| Formula | Space group | Case | Method | Remark | Result |
|---|---|---|---|---|---|
| ordered inverse spinel Zn$_{2}$SnO$_{4}$ | P4$_{1}$22, no. 91 | Cu dopant on a Zn site ($\mathrm{Cu_{Zn}}$) | ML-HSE | further charges may be stable | (0/+) level relative to the valence band maximum 0.86 eV |
| orthorhombic InI(111)/γ-Ca$_{2}$GeO$_{4}$(010) junction | - | - | ML-r²SCAN+rVV10 with HSE06 band edges | - | valence band offset E$_{v}$(InI) − E$_{v}$(Ca$_{2}$GeO$_{4}$) 3.19 eV |
| cubic AlAs(110)/tetragonal MnO$_{2}$(110) junction | - | - | ML-r²SCAN+rVV10 | this method failed a lab check | ideal work of separation (W$_{sep}$) 2.12 J/m^2 |
| junction between AlP and In$_{0.6875}$Ga$_{0.3125}$As$_{0.25}$P$_{0.75}$ (substrate: In$_{0.5}$Al$_{0.5}$P(001)) | - | - | ML-HSE06+SOC | this method failed a lab check | conduction band offset E$_{c}$(In$_{0.6875}$Ga$_{0.3125}$As$_{0.25}$P$_{0.75}$) − E$_{c}$(AlP) 0.13 eV |
| Sr$_{3}$Al$_{2}$P$_{4}$ | C2/c, no. 15 | P-site vacancy ($\mathrm{V_{P}}$) | ML-HSE | further charges may be stable | (−/0) level relative to the valence band maximum 1.76 eV |
| Lu4AsPS6O3 | C2/c | - | ML-r²SCAN | - | shear modulus μ 27.7 GPa |
| Hf$_{2}$Pt$_{3}$Si$_{2}$ | Pbam, no. 55 | Pt/Si site exchange, charge: 0 | ML-r²SCAN | - | formation energy of a close antisite pair 2.09 eV |
| a-Ge$_{8}$Sb$_{64}$Te$_{28}$ | - | - | ML-r²SCAN+rVV10 | a learned potential made the glass | density ρ 6.03 g/cm3 |